These calculated values have been blurred a little, so none is exact

approximate HSE06 run on zinc-blende GaP, O in place of one P atom beside substitutional O on the P sublattice (remark: the host may rearrange around O_P–O_P(0)) finished: +2/0 level below the conduction band minimum = 2.07 eV